{"compound": "cubic KCl(100) on hexagonal WSe2(0001)", "method": "ML-r²SCAN+rVV10", "remark": "this method failed a lab check", "interface separation energy [J m⁻²]": 0.2}
{"compound": "SnLa2O5", "space_group": "Pbam", "system": "Fe dopant on a La site (Fe_La)", "method": "ML-r²SCAN with HSE06 band edges", "remark": "further charges may be stable", "trap level E_t − E_v (-1/0) [eV]": 2.7}
{"compound": "HgLi2Te2", "space_group": "I-42d", "system": "evaluated at temperature T = 300 K", "method": "ML-r²SCAN+rVV10", "κ_L (isotopically pure) [W/m-K]": 0.9}
{"compound": "Al3RhGa2", "space_group": "P6_3/m", "method": "ML-r2SCAN", "Drude plasma frequency [eV]": 4.2}
{"compound": "potassium ditungstate", "space_group": "C2", "method": "ML-r²SCANh", "static relative permittivity": 12}
{"compound": "Si15.7Al11.6Ti10.1O50.1N12.5 glass", "method": "ML-HSE06", "remark": "a learned potential made the glass", "predicted energy gap including band tails [eV]": 3.3}
{"compound": "CaZnSe2", "space_group": "R3m", "system": "at 300 K", "method": "ML-r²SCAN+rVV10", "κ_L (isotopically pure) [W/m-K]": 3.0}
{"compound": "GaP(100) contacted by NbPt2", "method": "ML-r²SCAN with HSE06 band edges", "remark": "this method failed a lab check", "Φ_Bn [eV]": 1.2}
{"compound": "Pb3In2Cd", "space_group": "Cmmm", "method": "ML-r2SCAN", "predicted energy gap [eV]": 0.0}
{"compound": "ScCuGe2N4(112) surface", "space_group": "I-4", "method": "ML-r²SCAN+rVV10", "surface energy γ [J m⁻²]": 2.0}
{"compound": "Cd2Ge2As3P", "space_group": "C2", "method": "ML-r2SCAN", "electronic dielectric constant": 14}
{"compound": "Ga2CuNi3", "space_group": "P4/mmm", "method": "ML-r2SCAN", "elastic shear modulus [GPa]": 54}
{"compound": "VFe2O5", "space_group": "Cmc2_1", "system": "evaluated at temperature T = 300 K", "method": "ML-r²SCAN+U", "κ_L (isotopically pure) [W/m-K]": 6}
{"compound": "AuRa(210) surface", "space_group": "Pnma", "method": "ML-r2SCAN", "electron work function [eV]": 2.3}
{"compound": "bilayer of CoI2", "method": "ML-r²SCAN+rVV10", "remark": "this method failed a lab check", "separation work [J m⁻²]": 0.22}
{"compound": "mercury(II) chloride", "space_group": "Cmmm", "method": "ML-r²SCAN+rVV10", "E_f [eV/atom]": -0.8}